Surrogate-model predictions

[ML-estimated r²SCAN+rVV10] I4/mmm NbPd3(112) on Fm-3m PbF2(111) (remark: this method failed a lab check: work of separation): W_sep = 1.2 J/m^2